Output of a DFT surrogate for real and hypothetical materials (not simulated directly).

VPt2/ZnSe(001) Schottky junction; ML-r²SCAN; interface energy 1.4 J/m2
Nb3Ga/Cd2SeTe(001) Schottky junction; ML-r²SCAN; interface energy 0.4 J/m2
TiB2/In2AsP(001) Schottky junction; ML-r²SCAN; interface energy 2.0 J/m2
Ru2B3/GaSb(110) Schottky junction; ML-r²SCAN; interface energy 1.0 J/m2